compound, theory, remark, φBn [eV]
Zr₃In/4H-SiC(0001̄) metal-semiconductor junction, ML-r2SCAN with HSE06 band edges, this method failed a lab check, 0.99